These calculated values have been blurred a little, so none is exact

Compound & Space group & Case & Theory & Remark & Result \\
\hline
Si & Fd$\bar{3}$m & interstitial B diffusion, diamond-cubic, q=-1 & approximate HSE06 hybrid DFT & - & 3D migration barrier 0.71 eV \\
SiC & P63mc & La migration by the interstitial mechanism, 4H, charge +3 & approximate HSE06 hybrid DFT & - & migration energy for two-dimensional diffusion in the (0 0 1) plane 2.47 eV \\
SnO & P4/nmm & interstitial Ge diffusion, tetragonal, q=+2 & approximate HSE06 hybrid DFT & - & migration energy for two-dimensional diffusion in the (0 0 1) plane 0.8 eV \\
GaP & F$\bar{4}$3m & interstitial Mn diffusion, zinc-blende, q=0, unpaired electrons: 3 & approximate r2SCAN meta-GGA & - & 3D migration barrier 0.66 eV \\
Y3Al5O12 & Ia-3d & Pd migration by the interstitial mechanism, garnet, charge +2 & approximate r2SCAN meta-GGA & - & 3D migration barrier 0.74 eV \\
GaSb & F$\bar{4}$3m & interstitial Mn diffusion, zinc-blende, q=+1, unpaired electrons: 4 & approximate HSE06 hybrid DFT & - & 3D migration barrier 0.54 eV \\
InP & F$\bar{4}$3m & interstitial Ru diffusion, zinc-blende, q=0, unpaired electrons: 2 & approximate r2SCAN meta-GGA & - & 3D migration barrier 0.39 eV \\
GeO$_{2}$ & P3$_{1}$21 & vacancy-assisted diffusion of substitutional F on O sites, α-quartz, q=+1 & approximate r2SCAN meta-GGA & - & 3D migration barrier 3.36 eV \\
BeO & P6$_{3}$mc & interstitial In diffusion, wurtzite, q=+3 & approximate r2SCAN meta-GGA & In r2SCAN a form with the displaced host atom further from the guest, or the host further rearranged, lies up to 0.2 eV below the lowest compact form & migration energy for two-dimensional diffusion in the (0 0 1) plane 2.71 eV \\
Cu$_{2}$O & Pn$\bar{3}$m & interstitial N diffusion, cuprite, q=-1 & approximate r2SCAN meta-GGA & At the lowest form the closed shell isn't the lowest electronic state; In HSE06 the form with 2 unpaired electrons is 0.26 eV lower, and its own barrier is 1.32 eV & 3D migration barrier 1.5 eV \\
In$_{2}$O$_{3}$ & Ia$\bar{3}$ & interstitial S diffusion, bixbyite, q=+2 & approximate r2SCAN meta-GGA & - & 3D migration barrier 1.2 eV \\
Al$_{2}$O$_{3}$ & R$\bar{3}$c & vacancy-assisted diffusion of substitutional S on O sites, corundum, q=+2 & approximate r2SCAN meta-GGA & - & 3D migration barrier 2.01 eV \\